Surrogate-model predictions

With surrogate r2SCAN+rVV10, we obtain for cubic Mg2Ge (110)/orthorhombic CaSO4 (001) a work of separation W_sep of 0.4 J m⁻². Calculations on cubic RbCl (100)/orthorhombic Ba2ZnAs2 (010) with surrogate r2SCAN+rVV10 yield a work of separation W_sep of 0.57 J m⁻². With surrogate r2SCAN+rVV10, we obtain for the AgMg (110)/anti-CdI2-type Nb2C (0001) interface (remark: this method has passed no lab check, and failed one on pairs that react) a work of separation W_sep of 3.21 J m⁻². With surrogate r2SCAN+rVV10, we obtain for Fm-3m Li2Te(110) on Im-3 IrSb3(110) a work of separation W_sep of 0.77 J m⁻². Calculations on trigonal SiTe2 (0001)/tetragonal Nb4O5 (201) with surrogate r2SCAN+rVV10 yield a work of separation W_sep of 1.5 J m⁻². Calculations on monoclinic Nb2Se (001)/hexagonal SrPd5 (10-10) with surrogate r2SCAN+rVV10 yield a work of separation W_sep of 2.3 J m⁻². Calculations on Fm-3m LiF(100) on I4/mmm K2UO4(001) with surrogate r2SCAN+rVV10 yield a work of separation W_sep of 0.36 J m⁻². With surrogate r2SCAN+rVV10, we obtain for the Ce (001)/rock salt-type NbN (110) interface (remark: this method has passed no lab check, and failed one on pairs that react) a work of separation W_sep of 3.54 J m⁻². With surrogate r2SCAN+rVV10, we obtain for tetragonal Hf2Si (211)/cubic C (110) (remark: this method failed a lab check: work of separation) a work of separation W_sep of 4.84 J m⁻². Calculations on P-4m2 AlGaAs2(001) [zincblende (100)] on F-43m ZnSe(100) with surrogate r2SCAN+rVV10 yield a work of separation W_sep of 1.78 J m⁻². With surrogate r2SCAN+rVV10, we obtain for tetragonal Ta2B (101)/cubic CsPbF3 (110) (remark: this method failed a lab check: work of separation) a work of separation W_sep of 2.01 J m⁻². With surrogate r2SCAN+rVV10, we obtain for the Ru (0001)/rhombohedral MoB2-type MoB2 (01−12) interface (remark: this method has passed no lab check, and failed one on pairs that react) a work of separation W_sep of 4.31 J m⁻².